{"compound": "R-3m B13C2(01-12) on Fm-3m DyH2(111)", "method": "ML-r2SCAN+rVV10", "remark": "this method failed a lab check", "W_sep [J/m²]": 2.95}
{"compound": "FeRh (100) (Pm-3m) on PbTiO3 (100) (P4mm)", "method": "ML-r2SCAN+rVV10", "remark": "this method failed a lab check", "W_sep [J/m²]": 2.39}
{"compound": "NdHg (110) (Pm-3m) on Cs2O (10-14) (R-3m), lattice match 3", "method": "ML-r2SCAN+rVV10", "remark": "this method failed a lab check", "W_sep [J/m²]": 0.95}
{"compound": "Y2BiO2 (103) (I4/mmm) on Si (100) (Fd-3m)", "method": "ML-r2SCAN+rVV10", "remark": "this method failed a lab check", "W_sep [J/m²]": 1.56}
{"compound": "Sc3InN (111) (Pm-3m) on Co (0001) (P63/mmc)", "method": "ML-r2SCAN+rVV10", "remark": "this method failed a lab check", "W_sep [J/m²]": 4.14}
{"compound": "K2PtCl4 (001) (P4/mmm) on RbCl (110) (Fm-3m), lattice match 3", "method": "ML-r2SCAN+rVV10", "remark": "this method failed a lab check", "W_sep [J/m²]": 0.27}
{"compound": "LaSb (100) (Fm-3m) on HfW2 (100) (Fd-3m)", "method": "ML-r2SCAN+rVV10", "remark": "this method failed a lab check", "W_sep [J/m²]": 2.52}
{"compound": "TiSi2 (010) (Cmcm) on K2UO4 (001) (I4/mmm)", "method": "ML-r2SCAN+rVV10", "remark": "this method failed a lab check", "W_sep [J/m²]": 1.16}
{"compound": "CoB (110) (Pnma) on AlP (100) (F-43m)", "method": "ML-r2SCAN+rVV10", "remark": "this method failed a lab check", "W_sep [J/m²]": 2.77}
{"compound": "NbP (001) (I41md) on Cr3Si (110) (Pm-3n)", "method": "ML-r2SCAN+rVV10", "remark": "this method failed a lab check", "W_sep [J/m²]": 5.18}
{"compound": "LiC (011) (Immm) on AuSn (0001) (P63/mmc)", "method": "ML-r2SCAN+rVV10", "remark": "this method failed a lab check", "W_sep [J/m²]": 0.90}
{"compound": "LiF (100) (Fm-3m) on YRh2 (100) (Fd-3m)", "method": "ML-r2SCAN+rVV10", "remark": "this method failed a lab check", "W_sep [J/m²]": 0.83}
{"compound": "SrZrO3 (100) (Pm-3m) on PtS2 (0001) (P-3m1)", "method": "ML-r2SCAN+rVV10", "remark": "this method failed a lab check", "W_sep [J/m²]": 0.54}
{"compound": "P63/mmc Dy(0001) on Pmmn Cu3Sn(100)", "method": "ML-r2SCAN+rVV10", "remark": "this method failed a lab check", "W_sep [J/m²]": 2.85}
{"compound": "YPO4 (100) (I41/amd) on PbZrO3 (100) (Pbam)", "method": "ML-r2SCAN+rVV10", "remark": "this method failed a lab check", "W_sep [J/m²]": 0.75}
{"compound": "CsBr (110) (Pm-3m) on Al2O3 (100) (C2/m)", "method": "ML-r2SCAN+rVV10", "remark": "this method failed a lab check", "W_sep [J/m²]": 0.28}